Surrogate-model predictions for materials that may not exist.

ML-r2SCAN, quasi-harmonic to first order run on Be₈Mg₄Se₉Te₃ [Cmc2₁, No. 36] finished: mean linear thermal expansion at 300 K by r2SCAN = 7.7 10⁻⁶/K
ML-r²SCAN run on Cs₂Hf₃Se₉Si [P-62m, No. 189] finished: bulk modulus = 23.5 GPa
ML-HSE06 + spin-orbit coupling run on In₀.₅Al₀.₅As₀.₇₅Sb₀.₂₅/AlSb, pseudomorphic on GaAs(001) (remark: this method failed a lab check) finished: electron barrier from the first layer into the second = -0.06 eV
ML-r2SCAN+rVV10 run on C40-structured NbSi₂(11−21)/Pd(111) interface (remark: this method failed a lab check) finished: work of separation = 4.44 J/m²
ML-r²SCAN run on LuTi2Fe [Immm] finished: predicted band gap = 0.00 eV
ML-r²SCAN run on Ti7SiC3Se5 [P4mm] finished: shear modulus = 46.7 GPa
ML-r2SCAN with HSE06 band edges run on LaPd₅ deposited on GaAs(001) (remark: this method failed a lab check) finished: electron barrier = 0.68 eV
ML-r2SCAN with HSE06 band edges run on ordered Hf₀.₅Ti₀.₅O₂ [P-1, No. 2], Nb replacing Ti (Nb_Ti) (remark: further charges may be stable) finished: transition level above valence band (+1/0) = 3.94 eV
an ML model of the study of adsorption in HSE06+D4 (starting from r2SCAN's structures) run on hafnium oxide (HfO₂) [C2/m, No. 12], (110) surface plane finished: adsorption energy of NH3 by HSE06+D4 = -1.08 eV
ML-r²SCAN run on Zr-Sc-In compound ZrScIn₁₀ [Pmmm, No. 47] finished: formation energy = -0.18 eV/atom
ML-r²SCAN run on Ca3Ni2Zn9 [Immm] finished: formation energy = -0.24 eV/atom
ML-r2SCAN+rVV10 run on Al3Sc(111) on Si3N4(10−10) (α-silicon nitride structure) (remark: this method failed a lab check) finished: work of separation = 2.43 J/m²
ML-RPBE run on zirconium boride (ZrB) [R-3m, No. 166], (0001) surface plane finished: adsorption energy of N by RPBE = -2.44 eV
ML-HSE run on Rh-Pt-Al compound RhPt₃Al [P1, No. 1] finished: predicted band gap = 0.00 eV
ML-r²SCAN run on a-Ni₀.₄₈Ti₀.₁₉B₀.₃₃ (remark: a learned potential made the glass; the modulus is about 15% above a fully relaxed glass's) finished: Young's modulus = 182 GPa
ML-r2SCAN+rVV10 run on B₃F₈Na [Pmmn, No. 59] finished: hole mass = 6.0 m_e
ML-r²SCAN run on As₂CaGeNa₂ [P3m1, No. 156] finished: predicted band gap = 0.46 eV
ML-r²SCAN run on sodium gadolinium chromium sulfide (NaGdCr₄S₈) [Pmn2₁, No. 31], neutral S-site vacancy (V_S), S-rich finished: formation energy = 2.76 eV
ML-r2SCAN+rVV10 run on AsOSbSr₄ [I4mm, No. 107] finished: mean electron effective mass = 0.29 m_e
ML-r2SCAN+rVV10 run on Y-Zr-Cu compound Y₅ZrCu₄ [P4/mmm, No. 123], (102) surface plane finished: work function = 3.33 eV
ML-r²SCAN run on Tl8ZrO6 [R-3] finished: electronic permittivity by r2SCAN = 8.2
ML-r²SCAN run on (100)-oriented GdHfNO₂ surface [Pnma, No. 62] finished: ionization energy = 5.00 eV
ML-r²SCAN run on Mo₃Si/amorphous Al₂O₃ (remark: a learned potential made the glass; this method failed a lab check) finished: effective work function = 4.03 eV
ML-r2SCAN+rVV10 with HSE06 band edges run on Ni(111) on LaPO4(001) (monazite structure) finished: electron barrier = 3.30 eV